Estimates, from a fitted model

For each compound: ML-estimated bulk modulus [GPa]; ML-estimated volume per atom V₀ [Å³ per atom]; ML-estimated melting point [kelvin]
EuBe2Zn2 is 59 17.21 1133
ZnSe0.32S0.68 is 74 20.7 1795
Ba4OSe2Te is 39.0 33.6 1784
Ir0.84Os0.092Ru0.06Pt0.008 is 342 14.17 2477
BaZnSi2O6 is 75 13.37 1598
MgAsSe3 is 31.9 24.4 902
K3Si2BO7 is 53 14.40 1355
TaSi3 is 174 14.52 2017
MnAlCu1.7Zn0.3 is 106 13.39 1205
CaCo2(VO4)2 is 87 12.23 1456
Ba24Sb136 is 26.1 33.8 834
SmNiC2 is 153 12.67 1838
PrAl4P12 is 73 18.89 1351
As3Ru is 134 18.08 1416
CaNiTeO4 is 69 14.10 1456
TmZn0.96Cd0.04 is 71 21.8 1382
NdInPt is 100 22.5 1805
GdNb2 is 95 21.8 1742
Sb12S is 37.9 29.6 713
Ca0.2Ba0.8NiAsF is 64 19.12 1387
Nb2Pd2SeBi is 126 18.46 1381
In2TeO6 is 175 12.03 1829
Pnma KGdO2 is 80 16.71 2093
EuO6 is 28.6 14.48 615